# Estimates from a network trained on simulations for known or invented materials

YInO3/BaTiO3 heterojunction, strained to KTa0.5Nb0.5O3 (001) / an ML model of a dielectric-dependent hybrid with spin–orbit coupling (remark: this method failed a lab check) / electron barrier from the first layer into the second layer: -1.5 eV
β-(In0.125Ga0.875)2O3/β-Al0.25In0.25Ga1.5O3 heterojunction, strained to β-AlGaO3 (−201) / an ML model of a dielectric-dependent hybrid with spin–orbit coupling (remark: this method failed a lab check) / electron barrier from the first layer into the second layer: 0.2 eV
Ca0.5Pb0.5Zr0.75Ti0.25O3/CaHfO3 heterojunction, strained to La0.5Bi0.5LuO3 (001) / an ML model of a dielectric-dependent hybrid with spin–orbit coupling (remark: this method failed a lab check) / electron barrier from the first layer into the second layer: 1.8 eV
SrHfO3/BaTiO3 heterojunction, strained to La0.5Bi0.5Al0.25In0.75O3 (001) / an ML model of a dielectric-dependent hybrid with spin–orbit coupling (remark: this method failed a lab check) / electron barrier from the first layer into the second layer: -2.5 eV